# ML estimates for possibly hypothetical materials (not simulated directly)

We ran ML-DFT (r2SCAN) on Ta5Ti3In3SnAu (C2/m) and found that its density of states at the Fermi level with spin-orbit coupling is 0.644 per eV per atom.
When Rh2AuSi (Fm-3m) is calculated with ML-DFT (r2SCAN), the bulk modulus divided by modulus of rigidity is 3.98.
We ran ML-DFT (r2SCAN) on ScAlTcNi5O8 (Amm2) and found that its density is 5.95 g/cm^3.
We ran ML-DFT (r2SCAN) on cubic HfNiAuGa (F-43m, no. 216) and found that its square root of the mean-square Fermi velocity is 6.05 ×10⁵ m/s.
When tetragonal InSb$_{2}$O$_{4}$Cl (P4/mmm, no. 123) is calculated with ML-DFT (r2SCAN), the vibrational contribution to the free energy at 50 K is 52.1 meV atom⁻¹.
We ran ML-r²SCAN+rVV10 on rhombohedral NaYTe$_{2}$ (R-3m, no. 166) (temperature: 300 K) and found that its lattice thermal diffusivity is 2.25 mm²/s.
We ran ML-r²SCAN + SOC on orthorhombic K$_{2}$SrCl$_{4}$ (Pbam, no. 55) and found that its conduction band spin splitting parameter α$_{c}$ is 0.0000 eV Å.
When Fm-3m K2SiF6(110) on Fm-3m NaH(100) is calculated with ML-r²SCAN+rVV10, the minimum distance across the interface d$_{min}$ is 2.50 Å.
We ran ML-r²SCAN+rVV10 shifted to the HSE06 gap on trigonal K$_{3}$Gd$_{9}$As$_{10}$S$_{12}$F$_{12}$ (P-3m1, no. 164) and found that its index of refraction n for 589 nm light is 2.77.
When rhombohedral Zn$_{2}$ZrSnO$_{6}$ (R3, no. 146) is calculated with ML-r²SCAN shifted to the HSE06 gap, the ordinary refractive index at 589 nm is 2.05.
We ran ML-DFT (r2SCAN) on LiAl5O7(OH)2 (P21/c) and found that its C$_{13}$ is 73 GPa.
We ran ML-r²SCAN+rVV10 on La3Th3AsS5 (C2/m) and found that its square root of the mean-square Fermi velocity is 5.88 ×10⁵ m/s.
When monoclinic scandium thiophosphate (ScPS$_{4}$) (P2$_{1}$/c, no. 14) is calculated with ML-r²SCAN+rVV10 shifted to the HSE06 gap, the double refraction at long wavelengths is 0.182.
When tetragonal Mg$_{5}$Sc$_{2}$Ir$_{6}$ (I4/mmm, no. 139) is calculated with ML-DFT (r2SCAN), the net spin moment is 0.000 μB/atom.
We ran ML-DFT (r2SCAN) on CuCr2O7 (P21) and found that its largest thickness-shear coupling k² is 2.9 %.
When triclinic NaTiO(PO$_{4}$) (P-1, no. 2) is calculated with ML-r²SCAN + SOC, the r2SCAN gap with SOC is 3.51 eV.